# Estimates from a network trained on simulations for real and hypothetical materials (not calculations)

## K2Pb(PO3)2 (space group R-3m)
ML-r2SCAN results
electron mass (along c): 1.57 m_e

## BaAg8In4 (space group I4/mmm, tetragonal)
ML-r2SCAN results
plasmonic quality −ε1/ε2 at 633 nm: 1.04

## Y4Sc2TiCu10P10 (space group P-42m, tetragonal)
ML-r2SCAN results
hydrostatic bulk modulus: 110 GPa

## Sc2HfSi3 (space group Cm, monoclinic)
ML-r2SCAN results
density: 5.52 g/cm³

## Ag2InF7 (space group Cm, monoclinic)
ML-r2SCAN results
volume: 14.4 Å³/atom

## CsLi2TlTiO4 (space group Ima2)
ML-r²SCAN+rVV10 results
hole density of states mass: 6.3 m_e

## SrOsSi4O10 (space group P4/ncc, tetragonal), calculated at 300 K
ML-r²SCAN+U results
median speed (heat carriers): 2.13 km/s

## YGaO3 (space group P63cm), (10-10) surface
ML-r2SCAN results
tensile surface stress averaged over directions: 1.09 N/m

## La2ScTl3Sb6Se18 (space group P312)
ML-r²SCAN + SOC results
conduction spin splitting: 22.0 meV

## MgCd3Te4 (space group Amm2, orthorhombic), Li_Mg, under the most favorable growth conditions for the defect
ML-r²SCAN+rVV10 with HSE06 band edges results
remark: further charges may be stable
formation energy with Fermi level at valence band top (charge 0): 1.07 eV

## Ra2PbCeO6 (space group R-3, rhombohedral), (0001) facet
ML-r2SCAN results
estimated gap at face: 1.67 eV

## Ba2Bi(BO3)2Br (space group P2_1/m, monoclinic)
ML-HSE06 results
electronic polarisability: 22.0 Å³ per formula unit